Neural-network predictions for real and hypothetical materials (not simulated directly).

ML-r²SCAN with hybrid band edges gives the a-SmGaO3/Si insulator-semiconductor interface (remark: a learned potential made the glass; this method failed a lab check; 4f levels left out) a conduction-band offset ΔEc (SmGaO3 minus Si) of 0.88 eV.

ML-r2SCAN predicts that the (331) surface of LuSc2CoRu4 in Fd-3m has a surface energy per unit area of 2.06 J m-2.

ML-r²SCAN0 predicts that Ca2MgO3 in P-3m1 has a static dielectric constant κ of 12.8.

ML-HSE06 + spin-orbit coupling gives the InAs/HgxMg1−xS (x = 0.5625) heterojunction on GaAs(001) (remark: this method failed a lab check) a conduction band offset Ec(Hg0.5625Mg0.4375S) − Ec(InAs) of -0.03 eV.

ML-r2SCAN gives V6BC3 in P21/m an average linear thermal expansivity at T = 300 K of 5.5 ppm/°C.

ML-r2SCAN gives LaCdSi3Ge2Pt4 in Pnma an E_form of -0.74 eV atom⁻¹.

an ML model of the study of adsorption in HSE06 (starting from r²SCAN's structures) predicts that the Co3ZnAl4(001) surface in P4/mmm has an adsorption energy E_ads of CO calculated with the HSE06 hybrid functional of -1.12 eV.

ML-r²SCAN+rVV10 gives BeZn3TeS3 in Cmc2_1 a G-modulus of 37.2 GPa.